AgMg (110)/SrF2 (111); ML-r2SCAN+rVV10 (remark: this method failed a lab check); W_sep: 0.51 J m-2
Al (111)/Sr-terminated SrZrO3 (010); ML-r2SCAN+rVV10 (remark: this method failed a lab check); W_sep: 1.00 J m-2
Li (110)/YB6 (111); ML-r2SCAN+rVV10 (remark: this method failed a lab check); W_sep: 1.56 J m-2
Mo (110)/B-terminated NbB2 (0001); ML-r2SCAN+rVV10 (remark: this method failed a lab check); W_sep: 5.53 J m-2